Surrogate-model predictions

Ni₂B (211)/TiAlN₂ (001) [rock salt (100)] | estimated r2SCAN+rVV10 | work of separation 3 J/m²
LaRh (111)/V (110) | estimated r2SCAN+rVV10 | work of separation 3.2 J/m²
NbGe₂ (101̄1)/MoSi₂ (101) | estimated r2SCAN+rVV10 | work of separation 3 J/m²
P4/mmm K2PdCl4(100) on R-3m NaErS2(0001) | estimated r2SCAN+rVV10 | work of separation 0.8 J/m²